Estimates, from a fitted model

Columns: ML-estimated melting point [K]; ML-estimated shear modulus [GPa]
Rb3LaHo3Br15, 910 6.9
Cs3SmCl6, 1100 7.0
MgPt, 2000 60
PtI2, 800 10.3
SnI3Br7, 390 4.92
Cs2NaYbI6, 900 6.8
Dy26Fe8In9, 1200 30.0
SrICl, 980 13.8
PbBr0.15I0.85Cl, 690 9.9
CdSb2HF13, 580 11.9
Sn2SeI2, 750 11.7
NaGaS2, 1200 14.7
LaAg3I6, 790 7.2
PrTaO4, 2100 71
Rb3TlF4, 840 11.2
Sr5IrPd3O13, 1600 45.4
YbSBr, 1400 16.6
Ba3LiGdEr6Se14, 1700 28.7
Na2ReBr6, 720 6.5
CeSn, 1800 30.5
Nb0.92Bi0.08S2 (R3m), 1600 32.9
MnPdSi, 1300 53
Ru2As, 1600 76
TlNiCl3 (P63/mmc), 860 11.9